Machine-learning estimates for materials that may not exist (not first-principles results).

* Ca3P2F4 (P4/mmm): ML-HSE06 predicted energy gap 0.00 eV
* Ag2CeK2S4 (P1): ML-HSE06 predicted energy gap 1.49 eV
* C18H32ZnN2O16 (P-1): ML-HSE06 predicted energy gap 4.05 eV
* La2Zr2O7 (Fd-3m): ML-DD-RSH-CAM with spin-orbit coupling predicted energy gap 6.80 eV
* Cu15TaNb4S20 (P-42m): ML-HSE06 predicted energy gap 2.52 eV
* W3Bi17N33 (P1): ML-HSE06 predicted energy gap 0.82 eV
* CeLi2Rb2O4 (C2/m): ML-GW (G0W0@r²SCAN) predicted energy gap 4.97 eV
* U3BaRb4O12 (Im-3m): ML-HSE06 predicted energy gap 3.88 eV
* Al2Be3HgAg2Te8 (P1): ML-HSE06 predicted energy gap 2.24 eV
* ZnTbMn2O6 (P21/c): ML-HSE06 (remark: 4f levels left out) predicted energy gap 1.47 eV
* TiBi16Ge15O56 (P-1): ML-HSE06 predicted energy gap 4.09 eV
* Sc6SrBa2O12 (R3): ML-HSE06 predicted energy gap 5.02 eV
* Nb4Cr3Mo3 (I4122): ML-HSE06 predicted energy gap 0.00 eV
* Al3Cs3K6Sb2As4 (C2/c): ML-HSE06 predicted energy gap 1.60 eV
* PtMgS2 (R-3m): ML-HSE06 predicted energy gap 1.23 eV
* Hg2SbAs2Cl (C2/c): ML-HSE06 predicted energy gap 1.57 eV
* BiPr7Se8Br8 (C2/c): ML-HSE06 (remark: 4f levels left out) predicted energy gap 2.95 eV
* Li2SnS3 (C2/m): ML-HSE06 predicted energy gap 2.45 eV
* SrMn2GeWO9 (P21/m): ML-HSE06 predicted energy gap 2.83 eV
* WSm2O6 (P2_12_12_1): ML-HSE06 (remark: 4f levels left out) predicted energy gap 4.97 eV
* BaBOBr3 (P2_1/c): ML-HSE06 predicted energy gap 5.83 eV
* V2Ta4C (Fd-3m): ML-HSE06 predicted energy gap 0.00 eV
* Al2GaScO6 (P2/m): ML-HSE06 predicted energy gap 5.57 eV
* HgHF3 (P2_1/c): ML-HSE06 predicted energy gap 3.70 eV